Surrogate-model predictions

4H-SiC, Te-on-Si substitution and C occupying one Si site on neighbouring sites / surrogate HSE06 (remark: shallow levels aren't counted) / ε(+1/0) referenced to the valence band edge 2.18 eV
polar orthorhombic HfO2, Na replacing a Hf atom next to a V_O vacancy / ML-predicted HSE06 (remark: shallow levels aren't counted) / location of ε(-3/-5) above the valence band edge 5.77 eV
alpha-quartz SiO2 (P3221), Mg occupying one Si site in the first coordination shell of Li on the Si sublattice / estimated HSE06 (remark: shallow levels aren't counted) / transition level above valence band (-2/-3) 4.99 eV
θ-Al2O3, Cu_Al-Zr_Al pair / surrogate HSE06 (remark: shallow levels aren't counted) / transition level above valence band (-1/-2) 6.33 eV